Rough figures, taken from calculations and perturbed at random.

Property: GB segregation free energy; system: the Au impurity in Rh at T = 600 K; approximate r2SCAN value: -0.29 eV.
If you need the conduction band offset ΔEc (positive if lower in the bottom layer) for a bilayer with BiOI on top of In2Se3-oct, approximate r²SCAN+rVV10 with HSE06 band edges gives about 0.46 eV.
Estimated energy of segregation from the germanium interior to the interface for Si in place of Ge at the interface of GaAs on Ge(001) (1.55×10¹⁴ per cm²) (approximate HSE06): 0.0 eV.
Method: approximate HSE06; property: migration barrier Em in the [0 1 0] direction; structure: interstitial Zr diffusion in ordered crystalline InGaZnO4 (+4 charge state) (remark: In r2SCAN a form with the displaced host atom further from the guest, or the host further rearranged, lies up to 0.9 eV below the lowest compact form); value: 1.7 eV.
With the approximate r2SCAN functional, the binding energy (> 0 is attractive) for C_N^{0} + Ti_Al^{1+} → (C_N–Ti_Al)^{1+} for C replacing N paired with Ti replacing Al (C_N–Ti_Al) in wurtzite AlN (P6_3mc) works out to 0.49 eV.
The approximate r²SCAN (VASP, relaxed) data give the electron barrier height shift for In_Si at the a-Ti0.50Si0.50/Si contact (sample 10, plane 1, site 1, neighbours: 1 Ti, 4 Si) as about 0.1 eV.
Modelling Pnma Ni2Si(100) on Ima2 Ca2Al2O5(110) (remark: this method failed a lab check: a barrier's change between two metals on one substrate) with approximate r²SCAN+rVV10 with HSE06 band edges, one finds that the Schottky barrier height for holes is 2.0 eV.
The approximate HSE06 number for the binding energy (> 0 is attractive) for neutral pair from neutral constituents of Hf on In's site next to a vacancy of O in InGaZnO4 (P2/m, an ordered alloy) is 0.22 eV.
